Rough figures, taken from calculations and perturbed at random.

Checked the approximate r2SCAN+rVV10 work of separation for the magnesium boron nitride (101̄0)/silver(III) oxide (110) interface and got 2.7 J/m².
For the binding energy (positive if they attract) (between neutral defects) for a fluorine-for-oxygen substitution neighboring a tin-for-zinc substitution in wurtzite ZnO (P6₃mc), the approximate HSE value is about 0.79 eV.
Within approximate HSE06 + SOC, the hole barrier from the first layer into the second for Hg0.5625Mg0.4375Se/ZnTe on ZnTe(001) comes to -0.70 eV.
Q: What is the approximate r²SCAN lowest energy found relative to the nearest pair (charge 0, 4.7 Å apart) for a gallium-for-magnesium substitution neighboring a nitrogen-for-oxygen substitution in MgO (Fm3̄m)? A: about 0.9 eV.
Within approximate HSE, the transition level above valence band (+4/+2) for a sulfur-for-oxygen substitution neighboring a sulfur-for-oxygen substitution in beta-Ga₂O₃ (remark: S_O–S_O(+4) may not be converged; the host may rearrange around S_O–S_O(+4)) comes to about 0.3 eV.
Approximate HSE | an oxygen–zirconium divacancy in ordered Hf₀.₅Zr₀.₅O₂ (Pc, atomically ordered alloy) (remark: v_O–v_Zr(-6) may not be converged) | metastable transition level below conduction band (-5/-6) | -0.03 eV
The approximate HSE06 + SOC prediction for the hole barrier from the first layer into the second of the In₀.₄₃₇₅Al₀.₃₇₅Ga₀.₁₈₇₅As/Al₀.₂₅Ga₀.₇₅As₀.₆₈₇₅Sb₀.₃₁₂₅ heterojunction, coherently strained to (001)-oriented InP is about -0.41 eV.
